## ordered Mg0.2Cd0.8Se0.2S0.8 (space group P4_12_12)
ML-r²SCAN+rVV10 results
mean lattice thermal conductivity with one isotope of each element at 300 K by the Boltzmann equation in r2SCAN: 5.1 W/(m K)

## V2Ni3Pd (space group Cmmm)
ML-r2SCAN results
energy of formation: -0.14 eV per atom

## LiDySe2 (space group R-3m), (0001) slab
ML-r²SCAN+rVV10 results
remark: 4f levels left out
ionization potential: 4.65 eV

## ScAu on c-BN(001)
ML-r2SCAN results
interface energy: 2.01 J/m²